Estimated by a model fitted to DFT

| formula | space group | system | theory | remark | thermodynamic +1/0 level above the valence band [eV] |
|---|---|---|---|---|---|
| hexagonal La2O3 | P-3m1 | substitutional Cd on the La site next to Mg substituting for La | ML-HSE06 | shallow levels aren't counted | 0.76 |